Estimated by a model fitted to DFT

ML-r2SCAN+rVV10 predicts that cubic SrTiO3(110)/cubic PbTe(100) has an interface separation energy of 0.57 J m⁻². ML-r2SCAN+rVV10 predicts that cubic K(110)/hexagonal AlTi4N3(0001) has an interface separation energy of 1.07 J m⁻².